Estimates from a network trained on simulations for materials that may not exist (not first-principles results)

[ML-r2SCAN meta-GGA] cubic Y₅Sc₁₂Al₃₇Ru₃ (space group Im-3m): elastic shear modulus = 68 GPa
[ML-r2SCAN+rVV10 with HSE06 band edges] NbAu₂(11-20)/MgO(100) interface, lattice match 2 (remark: this method failed a lab check): barrier height Φ_Bn = 3.20 eV